Calculated results with some random noise added

Formula; Space group; Case; Functional; Remark; Result
monoclinic hafnium oxide; #14; H_i–W_Hf complex; approximate HSE06; -; E_bind ((W_Hf–H_i) (q = -1) formed from W_Hf (q = 0) + H_i (q = -1), isolated defects minus complex) 0.2 eV
alpha-alumina; -; Y_Al–Ge_Al complex; approximate HSE06; "Ge_Al–Y_Al(-3) may not be converged; some electrons of Ge_Al–Y_Al(-3) may be the host's own; some electrons of Ge_Al(-3) may be the host's own"; E_bind ((Ge_Al–Y_Al) (q = -3) formed from Ge_Al (q = -3) + Y_Al (q = 0), isolated defects minus complex) 1.65 eV
diamond cubic silicon; #227; Sb_Si–As_Si complex; approximate HSE06; -; E_bind ((As_Si–Sb_Si) (q = +1) formed from As_Si (q = +1) + Sb_Si (q = +1) + e⁻, isolated defects minus complex) -0.51 eV
α-tin monoxide; #129; V_O–In_Sn complex; approximate HSE06; -; E_bind (neutral defects, isolated defects minus complex) 0.37 eV
zincblende indium phosphide; #216; Si_In–Se_P complex; approximate HSE06; -; E_bind (neutral defects, isolated defects minus complex) -0.3 eV
wurtzite aluminum nitride; -; Li_Al–Be_Al complex; approximate HSE06; -; E_bind ((Be_Al–Li_Al) (q = -3) formed from Be_Al (q = -1) + Li_Al (q = -2), isolated defects minus complex) -1.37 eV
monoclinic ZrO2; P21/c; vacancy of Zr next to interstitial H; approximate HSE06; "the host may rearrange around v_Zr–H_i(0); the host may rearrange around v_Zr(-1); v_Zr can rearrange into a lower defect"; E_bind ((V_Zr–H_i) (q = 0) formed from V_Zr (q = -1) + H_i (q = +1), isolated defects minus complex) 1.99 eV
β-gallium oxide; #12; Mg_Ga–Cl_O complex; approximate HSE06; -; E_bind ((Cl_O–Mg_Ga) (q = 0) formed from Cl_O (q = +1) + Mg_Ga (q = -1), isolated defects minus complex) 0.79 eV
IGZO; #10; F_i–Li_Zn complex, an ordered alloy; approximate HSE06; "Li_Zn–F_i can rearrange into a lower defect; F_i can rearrange into a lower defect"; E_bind ((Li_Zn–F_i) (q = -1) formed from Li_Zn (q = -1) + F_i (q = 0), isolated defects minus complex) 0.3 eV
diamond-cubic Ge; Fd-3m; As on Ge's site next to As on Ge's site; approximate HSE06; -; E_bind (Fermi level in the middle of the gap, isolated defects minus complex) -0.55 eV
beta-Si3N4; P63/m; Mg on Si's site next to Ti on Si's site; approximate HSE06; the host may rearrange around Mg_Si–Ti_Si(+1); E_bind ((Mg_Si–Ti_Si) (q = +1) formed from Mg_Si (q = 0) + Ti_Si (q = 0) + h⁺, isolated defects minus complex) 0.41 eV
zirconium silicate; #141; P_Si–N_O complex; approximate HSE06; "N_O–P_Si(+5) may not be converged; the host may rearrange around N_O–P_Si(+5); the host may rearrange around N_O(+4)"; E_bind ((N_O–P_Si) (q = +5) formed from N_O (q = +4) + P_Si (q = +1), isolated defects minus complex) -1.64 eV
quartz (silica); #154; H_i–H_i complex; approximate HSE06; the host may rearrange around H_i–H_i(-2); E_bind ((H_i–H_i) (q = -2) formed from H_i (q = -1) + H_i (q = -1), isolated defects minus complex) -0.79 eV
ordered Hf0.5Zr0.5O2; #7; Y_Hf–N_O complex, an ordered alloy; approximate HSE06; -; E_bind (neutral defects, isolated defects minus complex) 1.57 eV
4H-silicon carbide; #186; P_Si–P_C complex; approximate HSE06; -; E_bind ((P_C–P_Si) (q = 0) formed from P_C (q = +1) + P_Si (q = +1) + 2 e⁻, isolated defects minus complex) 0.86 eV
wurtzite gallium nitride; -; Mn_Ga–Li_Ga complex; approximate HSE06; -; E_bind ((Li_Ga–Mn_Ga) (q = -3) formed from Li_Ga (q = -2) + Mn_Ga (q = -1), isolated defects minus complex) -0.85 eV
A-lanthanum oxide; -; V_La–Al_La complex; approximate HSE06; "the host may rearrange around Al_La–v_La(-1); Al_La–v_La can rearrange into a lower defect; the host may rearrange around v_La(-1)"; E_bind ((Al_La–V_La) (q = -1) formed from Al_La (q = 0) + V_La (q = -1), isolated defects minus complex) 0.47 eV
tetragonal rutile tin dioxide; -; N_O–N_O complex; approximate HSE06; -; E_bind ((N_O–N_O) (q = -1) formed from N_O (q = -1) + N_O (q = 0), isolated defects minus complex) -0.17 eV